These calculated values have been blurred a little, so none is exact.

System: the interface of Al0.625Ga0.375Sb with In0.25Al0.75As0.375Sb0.625, strained to GaSb (001); functional: approximate HSE06 with spin–orbit coupling; CBM of In0.25Al0.75As0.375Sb0.625 relative to Al0.625Ga0.375Sb: 0.0 eV.
The table lists the approximate HSE06 with spin–orbit coupling CBM of ZnSe0.4375Te0.5625 relative to CdS0.875Se0.125 for the interface of CdS0.875Se0.125 with ZnSe0.4375Te0.5625, strained to InP (001) as 0.9 eV.
Going by approximate dielectric-dependent hybrid with spin–orbit coupling, the CBM of LaSc0.5Lu0.5O3 relative to BiInO3 for BiInO3/LaSc0.5Lu0.5O3 on BiInO3(001) (remark: this method failed a lab check: barrier for electrons) should be about 2.30 eV.
Note that the approximate HSE06 with spin–orbit coupling CBM of In0.625Ga0.375P relative to GaAs for the interface of GaAs with In0.625Ga0.375P, strained to GaAs (001) is 0.3 eV.
Question: For the interface of Al0.625Ga0.375As with Cd0.0625Mg0.9375S, strained to GaAs (110) (remark: this method failed a lab check: barrier for electrons), what is the CBM of Cd0.0625Mg0.9375S relative to Al0.625Ga0.375As in approximate HSE06 with spin–orbit coupling? Answer: -0.11 eV.
If you need the CBM of GaSb relative to Al0.625Ga0.375As0.125Sb0.875 for Al0.625Ga0.375As0.125Sb0.875/GaSb on GaSb(001), approximate HSE06 with spin–orbit coupling gives about -0.56 eV.
For the CBM of KTaO3 relative to KTa0.5Sb0.5O3 for the interface of KTa0.5Sb0.5O3 with KTaO3, strained to AgNbO3 (001) (remark: this method failed a lab check: barrier for electrons), the approximate dielectric-dependent hybrid with spin–orbit coupling value is about -1.0 eV.
The entry for the interface of Ba0.5Pb0.5ZrO3 with SrSnO3, strained to BaSnO3 (001) (remark: this method failed a lab check: barrier for electrons) records the approximate dielectric-dependent hybrid with spin–orbit coupling CBM of SrSnO3 relative to Ba0.5Pb0.5ZrO3 as -1.21 eV.
Result for the interface of In0.25Al0.75Sb with Zn0.5Mg0.5Te, strained to Zn0.5Mg0.5Te (110) (remark: this method failed a lab check: barrier for electrons), approximate HSE06 with spin–orbit coupling level, CBM of Zn0.5Mg0.5Te relative to In0.25Al0.75Sb: about 0.05 eV.
Entry for the interface of Si0.59375Ge0.28125Sn0.125 with Ge, strained to Ge (001): approximate HSE06 with spin–orbit coupling CBM of Ge relative to Si0.59375Ge0.28125Sn0.125 = 0.4 eV.
Using approximate dielectric-dependent hybrid with spin–orbit coupling, we find that the CBM of Ba0.5Pb0.5SnO3 relative to Ca0.5Pb0.5Zr0.75Ti0.25O3 for the interface of Ca0.5Pb0.5Zr0.75Ti0.25O3 with Ba0.5Pb0.5SnO3, strained to PbHf0.75Sn0.25O3 (001) (remark: this method failed a lab check: barrier for electrons) is about -1.40 eV.
The value we adopt for the approximate dielectric-dependent hybrid with spin–orbit coupling CBM of β-Al1.25Ga0.75O3 relative to β-AlGaO3 of β-AlGaO3/β-Al1.25Ga0.75O3 on β-Al1.25Ga0.75O3(010) is 0.1 eV.
